Estimates for ideal, clean interfaces

| Compound | Theory | Remark | Interfacial work of separation [J m⁻²] |
|---|---|---|---|
| Pm-3m NiAl(110) on I41/a SrMoO4(112) | ML-estimated r2SCAN+rVV10 | this method failed a lab check: work of separation | 0.76 |
| RuO2(110) (P4_2/mnm) on top of NbB2(0001) (P6/mmm) | ML-estimated r2SCAN+rVV10 | - | 4.8 |
| CrO2(110) (P4_2/mnm) on top of Nb(110) (Im-3m) | ML-estimated r2SCAN+rVV10 | - | 3.9 |
| MgAg(111) (Pm-3m) on top of Ho(0001) (P6_3/mmc) | ML-estimated r2SCAN+rVV10 | - | 2.44 |
| Nb2AlC(0001) (P6_3/mmc) on top of InGaP2(112) (P-4m2) [zincblende (110)] | ML-estimated r2SCAN+rVV10 | this method failed a lab check: work of separation | 3.26 |
| Sb2Te2Se(0001) (R-3m) on top of GeO2(100) (P4_2/mnm) | ML-estimated r2SCAN+rVV10 | - | 0.24 |
| Pmmn Cu3Ge(001) on R-3m CuInO2(11-20) | ML-estimated r2SCAN+rVV10 | this method failed a lab check: work of separation | 1.36 |
| LuMg(100) (Pm-3m) on top of BaSnF6(01-12) (R-3) | ML-estimated r2SCAN+rVV10 | this method failed a lab check: work of separation | 3.94 |
| NaI(110) (Fm-3m) on top of AgAlSe2(101) (I-42d) | ML-estimated r2SCAN+rVV10 | - | 0.49 |
| TaN(11-20) (P-62m) on top of GaF3(11-20) (R-3c) | ML-estimated r2SCAN+rVV10 | this method failed a lab check: work of separation | 1.17 |
| W(110)/corundum-type In2O3(01−12) stack | ML-estimated r2SCAN+rVV10 | this method failed a lab check: a work of adhesion's change between two substrates | 3.06 |
| Pt3Ge(101) (I4/mcm) on top of Tc(0001) (P6_3/mmc) | ML-estimated r2SCAN+rVV10 | - | 4.58 |
| Sn(100) (I4_1/amd) on top of Ti2AlC(0001) (P6_3/mmc) | ML-estimated r2SCAN+rVV10 | - | 3.36 |
| Ce(001) on YAlO3(001) (orthorhombic perovskite structure) | ML-estimated r2SCAN+rVV10 | this method failed a lab check: a work of adhesion's change between two substrates | 1.94 |
| Cmc21 ZrGeTe4(010) on Pnma BaCu2Se2(100) | ML-estimated r2SCAN+rVV10 | - | 0.7 |
| ZrB12(110) (Fm-3m) on top of K2S(110) (Fm-3m) | ML-estimated r2SCAN+rVV10 | this method failed a lab check: work of separation | 1.61 |
| Pt2Si3(0001) (P6_3/mmc) on top of Ta2Se3(10-1) (P2_1/m) | ML-estimated r2SCAN+rVV10 | - | 0.85 |
| Zr(0001)/Nb2O5(111) stack | ML-estimated r2SCAN+rVV10 | this method failed a lab check: a work of adhesion's change between two substrates | 3.62 |
| CdSiAs2(101) (I-42d) on top of TiNiSn(110) (F-43m) | ML-estimated r2SCAN+rVV10 | - | 1.79 |
| Pd7Se2(100) (P2_1/c) on top of AlInN2(010) (Pmc2_1) [wurtzite (10-10)] | ML-estimated r2SCAN+rVV10 | this method failed a lab check: work of separation | 2.15 |
| TiH2(112) (I4/mmm) on top of SrTa2O6(100) (Pnma) | ML-estimated r2SCAN+rVV10 | this method failed a lab check: work of separation | 1.45 |
| Ta2B(101) (I4/mcm) on top of Y2BiO2(103) (I4/mmm) | ML-estimated r2SCAN+rVV10 | - | 2.39 |
| VRh3(110) (Pm-3m) on top of Y3Ge5(011) (Fdd2) | ML-estimated r2SCAN+rVV10 | - | 4.16 |
| PtCoO2(01-12) (R-3m) on top of PbS(100) (Fm-3m) | ML-estimated r2SCAN+rVV10 | this method failed a lab check: work of separation | 1 |